# Approximate values from a learned model

With ML-r2SCAN, we obtain for the (31-1) facet of Cu12EuP10Ti3 (C2/m) a DFT-r2SCAN NH3 adsorption energy of -1.11 eV.
Calculations on the (10-11) facet of La4ScSe8Y3 (R-3m) with ML-r2SCAN yield a meta-GGA (r2SCAN) adsorption energy for *O of -2.45 eV.
With ML-RPBE, we obtain for the (111) facet of CoOsPt4Sm (P4mm) a sulfur adsorption energy calculated with the RPBE functional of -2.04 eV.
With ML-r2SCAN, we obtain for the (001) facet of Co2Pd14S7 (Fmm2) a meta-GGA (r2SCAN) adsorption energy for *H of -0.35 eV.